# Approximate values from a learned model for possibly hypothetical materials (not simulated directly)

La2NiGa3 (Cm) by ML-r²SCAN => plasmonic quality factor −ε$_{1}$/ε$_{2}$ at 633 nm 0.00
NiRuY (Fd$\bar{3}$m) by ML-r²SCAN => plasmonic quality factor −ε$_{1}$/ε$_{2}$ at 633 nm 0.39
BO$_{4}$Rh$_{5}$ (P4/mmm) by ML-r²SCAN => plasmonic quality factor −ε$_{1}$/ε$_{2}$ at 633 nm 0.23
Ca2Rh3P3 (Immm) by ML-r²SCAN => plasmonic quality factor −ε$_{1}$/ε$_{2}$ at 633 nm 0.08
GaTi4N3 (P63/mmc) by ML-r2SCAN+rVV10 => plasmonic quality factor −ε$_{1}$/ε$_{2}$ at 633 nm 0.31
Ge$_{2}$Ni$_{7}$Sn$_{2}$Sr (C2/m) by ML-r²SCAN => plasmonic quality factor −ε$_{1}$/ε$_{2}$ at 633 nm 0.33
Ga$_{2}$IrSc$_{6}$ (C2/m) by ML-r²SCAN => plasmonic quality factor −ε$_{1}$/ε$_{2}$ at 633 nm 0.06
Bi$_{2}$Cu$_{3}$In$_{8}$ (Cmmm) by ML-r²SCAN => plasmonic quality factor −ε$_{1}$/ε$_{2}$ at 633 nm 0.97
PPd$_{4}$Si (Pnma) by ML-r²SCAN => plasmonic quality factor −ε$_{1}$/ε$_{2}$ at 633 nm 0.04
Au$_{5}$SbZn (P4/mmm) by ML-r²SCAN => plasmonic quality factor −ε$_{1}$/ε$_{2}$ at 633 nm 1.56
IrLaLiPd$_{5}$ (Imm2) by ML-r²SCAN => plasmonic quality factor −ε$_{1}$/ε$_{2}$ at 633 nm 0.17
B$_{4}$MgNb$_{3}$ (Amm2) by ML-r²SCAN => plasmonic quality factor −ε$_{1}$/ε$_{2}$ at 633 nm 0.00
In$_{8}$Sn$_{4}$V$_{15}$Zn$_{6}$ (C2/c) by ML-r²SCAN => plasmonic quality factor −ε$_{1}$/ε$_{2}$ at 633 nm 0.00
IrLa$_{6}$Pt$_{2}$Ru (I$\bar{4}$) by ML-r²SCAN => plasmonic quality factor −ε$_{1}$/ε$_{2}$ at 633 nm 0.06
FeGeSc$_{2}$Sr$_{2}$ (C2/c) by ML-r²SCAN => plasmonic quality factor −ε$_{1}$/ε$_{2}$ at 633 nm 0.04
Ba$_{6}$In$_{15}$La$_{30}$Sn$_{4}$ (P1) by ML-r²SCAN => plasmonic quality factor −ε$_{1}$/ε$_{2}$ at 633 nm 0.12
Au$_{8}$Ta$_{3}$V$_{3}$W$_{4}$ (P4$_{2}$/mcm) by ML-r²SCAN => plasmonic quality factor −ε$_{1}$/ε$_{2}$ at 633 nm 0.08
AgPd$_{8}$Sr$_{3}$ (R3m) by ML-r²SCAN => plasmonic quality factor −ε$_{1}$/ε$_{2}$ at 633 nm 0.27
Al$_{5}$Ca$_{12}$Fe$_{15}$Hf$_{8}$ (P$\bar{6}$2m) by ML-r²SCAN => plasmonic quality factor −ε$_{1}$/ε$_{2}$ at 633 nm 0.11
CaNiZn (Pm) by ML-r²SCAN => plasmonic quality factor −ε$_{1}$/ε$_{2}$ at 633 nm 0.39
Ga$_{2}$IrLa$_{3}$Ni$_{2}$Pd$_{3}$Sb$_{4}$ (C2) by ML-r²SCAN => plasmonic quality factor −ε$_{1}$/ε$_{2}$ at 633 nm 0.02
Al$_{5}$Ca$_{2}$Nb$_{42}$Ta$_{28}$Zr$_{3}$ (P4mm) by ML-r²SCAN => plasmonic quality factor −ε$_{1}$/ε$_{2}$ at 633 nm 0.36
Ti2Zn5Ga (Ccce) by ML-r²SCAN => plasmonic quality factor −ε$_{1}$/ε$_{2}$ at 633 nm 0.04
AsGa$_{2}$Se$_{8}$ (Immm) by ML-r²SCAN => plasmonic quality factor −ε$_{1}$/ε$_{2}$ at 633 nm 0.04